ML estimates for materials that may not exist

ML-r2SCAN with HSE06's shift run on a-Sr₀.₅₅Hf₀.₄₅O₀.₈N₀.₄₃ (remark: a learned potential made the glass; this method failed a lab check) finished: predicted Tauc bandgap Eg = 3.3 eV
ML-r2SCAN+rVV10 run on Rb₂SrF₃Cl (No. 71) finished: mh = 5 m_e
ML-r2SCAN+U and HSE06 run on La₂NiHfO₆ (No. 14) finished: static relative permittivity = 24
ML-r2SCAN run on EuZnSi3Ni4 (Pnma), (001) surface finished: vacuum work function = 3.4 eV
ML-r2SCAN run on Li₂BeO₂ (No. 14) finished: mh = 4 m_e
ML-r2SCAN run on TlZnReO₅ (No. 63) finished: predicted VBM–CBM gap = 3.1 eV
ML-r2SCAN run on bcc Mo, dilute solid solution of titanium finished: enthalpy of solution from the pure element = -1.0 eV
ML-HSE06 run on Cs2Al2TiTeO9 (P21/m) finished: static relative permittivity = 10
ML-r2SCAN run on Y₈P₃NSe₃ (011̄5) (No. 166) finished: vacuum work function = 2.9 eV
ML-r2SCAN+rVV10 run on NaErP2S6 (P-1) finished: formation energy per atom = -1.1 eV per atom
ML-r2SCAN run on TeIr (210) (No. 227) finished: vacuum work function = 4.5 eV
ML-HSE06 run on Mg₅BeO₆ (001) (No. 12), from the bulk band edges finished: ionization energy = 6.3 eV
ML-r2SCAN run on fergusonite SmNbO₄ finished: formation energy per atom = -3.4 eV per atom
ML-r2SCAN+rVV10 run on Fm3̄m PbSe (100) covered by Pmn2₁ Cu₂ZnSiS₄ (010) (remark: this method failed a lab check) finished: work of separation = 0.4 J/m²
ML-r2SCAN+rVV10 run on a-Te₆₀In₃₀Sb₁₀ (remark: a learned potential made the glass) finished: density = 5.8 g cm⁻³
ML-r2SCAN+rVV10 run on Amm2 BaTiO3(010) on F-43m InAs(110) (remark: this method failed a lab check) finished: work of separation = 0.9 J/m²